Estimates, from a fitted model

Table. ML-estimated phonon thermal conductivity [W/(m K)].
PbSb4Ag7: 0.360
EuMg2Si2: 4.45
SiAg2P2: 1.63
Ga0.2B0.8N: 71
Ir0.995Rh0.005As2: 20.2
SnCr3SbTe7: 1.10
LaMgB: 7.4
Hf2BiP: 7.5
AgEuSiS4: 1.21
ZrCd2P2: 2.83
Ca3GaSb3 [Cmce, orthorhombic]: 1.29
SnBi3SbS7: 0.80
HgLiPS4: 1.12
In2FeTe4: 1.80
FeRuPr6 [Im-3, cubic]: 1.22
NbInCo [F-43m]: 6.3
CuBaS2: 1.16
La0.89Fe4Ir0.2Sb11.82 [Im-3, cubic]: 1.41
Ba10Ga2As9: 0.91
Tb0.9Nd0.1: 2.65
Li0.004Cu0.006Bi2Te3 [R-3m]: 0.98
YAuSb [F-43m, cubic]: 2.38
MgNiP: 4.53
S0.048Nb0.752TlSb [F-43m]: 1.06
MnTl2GeO4: 1.02
ScSnSb [F-43m, cubic]: 3.75
PbBi1.34As0.66Te4 [R-3m, rhombohedral]: 0.64
LaSiRhO5: 6.0
AgDyTe2: 0.76
chalcopyrite MgSnP2: 14.4
Ba0.92Fe3.8Cd0.2Sb12.04: 1.77
Ag2HgTm: 1.62